Compound, Space group, System, Theory, Remark, Result
GeTe, R3m, "interstitial Li, Δμ at the growth limit of lowest defect ΔHf", ML-r2SCAN+rVV10 with HSE06 band edges, further charges may be stable, energy of defect formation with the Fermi level at the gap centre 1.28 eV
Ac₂FeAlO₆, Fm-3m, "Si replacing Al, Δμ at the growth limit of lowest defect ΔHf", ML-r2SCAN with HSE06 band edges, further charges may be stable, energy of defect formation with the Fermi level at the gap centre 0.45 eV
MgSiP₂, Pna2₁, "Al replacing Mg, Δμ at the growth limit of lowest defect ΔHf", ML-r2SCAN with HSE06 band edges, further charges may be stable, energy of defect formation with the Fermi level at the gap centre 0.24 eV
CuAlP2Se6, R3, "Cl on Se's site, in the growth that favours it most", ML-r2SCAN+rVV10 with HSE06 band edges, further charges may be stable, energy of defect formation with the Fermi level at the gap centre 1.11 eV
Cu2AlBSe4, I-4, "Si on Al's site, in the growth that favours it most", ML-r2SCAN with HSE06 band edges, further charges may be stable, energy of defect formation with the Fermi level at the gap centre 1.39 eV
TaTeO₅, Pmn2₁, interstitial Cl, "an ML model of the study of a defect (r2SCAN, against HSE06's band edges)", further charges may be stable, defect formation energy at mid-gap under the most favorable growth conditions 2.28 eV
Sc3WO6, Ia-3, "N on O's site, in the growth that favours it most", ML-r2SCAN with HSE06 band edges, further charges may be stable, energy of defect formation with the Fermi level at the gap centre 1.04 eV
FeSO₄, Cmcm, "Mn replacing Fe, Δμ at the growth limit of lowest defect ΔHf", ML-r2SCAN with HSE06 band edges, further charges may be stable, energy of defect formation with the Fermi level at the gap centre 0.55 eV
BaAlTaO₅, C2/c, "Ni replacing Ta, Δμ at the growth limit of lowest defect ΔHf", ML-r2SCAN with HSE06 band edges, further charges may be stable, energy of defect formation with the Fermi level at the gap centre 1.68 eV
BaLa2O4, Fd-3m, "Cl on O's site, in the growth that favours it most", ML-r2SCAN with HSE06 band edges, further charges may be stable, energy of defect formation with the Fermi level at the gap centre -0.39 eV
Cu₂InGaS₄, I-42m, "Mg replacing Ga, Δμ at the growth limit of lowest defect ΔHf", ML-r2SCAN with HSE06 band edges, further charges may be stable, energy of defect formation with the Fermi level at the gap centre 0.23 eV
Bi2Te2S, R-3m, "Al on Te's site, in the growth that favours it most", ML-r2SCAN+rVV10 with HSE06 band edges, further charges may be stable, energy of defect formation with the Fermi level at the gap centre 1.90 eV
LiAgGa₂O₄, P-3m1, Mg replacing Ga, "an ML model of the study of a defect (r2SCAN, against HSE06's band edges)", further charges may be stable, defect formation energy at mid-gap under the most favorable growth conditions 0.13 eV
Te₂SeO₇, Pmn2₁, "N replacing O, Δμ at the growth limit of lowest defect ΔHf", ML-r2SCAN+rVV10 with HSE06 band edges, further charges may be stable, energy of defect formation with the Fermi level at the gap centre 3.15 eV
Sr5Ti5I12F18, P-1, "interstitial F, in the growth that favours it most", ML-r2SCAN with HSE06 band edges, further charges may be stable, energy of defect formation with the Fermi level at the gap centre 1.07 eV
LiGeSe₂, P-1, "Se monovacancy, Δμ at the growth limit of lowest defect ΔHf", ML-r2SCAN with HSE06 band edges, further charges may be stable, energy of defect formation with the Fermi level at the gap centre 0.66 eV